Machine-learning estimates, not calculations

With ML-estimated HSE06 hybrid DFT, we obtain for a lithium substitutional on yttrium neighboring a titanium substitutional on yttrium in cubic Y₂O₃ (Ia3̄, No. 206) a binding energy of the complex for Li_Y⁺¹ + Ti_Y⁺¹ ⇌ (Li_Y-Ti_Y)⁺² (> 0 is attractive) of 0.44 eV.
Calculations on an arsenic substitutional on zirconium neighboring a phosphorus substitutional on oxygen in monoclinic ZrO₂ with ML-HSE06 hybrid DFT (remark: shallow levels aren't counted) yield a transition level ε(0/-2) measured from the VBM of 3.73 eV.
With estimated r2SCAN meta-GGA, we obtain for zirconium diffusing interstitially in orthorhombic Si₂N₂O (Cmc2₁, No. 36) (orthorhombic, charge state +4) a migration barrier of 1.49 eV.
With ML-estimated HSE06 hybrid DFT, we obtain for Cr migration by the interstitial mechanism in InP (F-43m) (zinc-blende, charge 0) a migration barrier of 0.79 eV.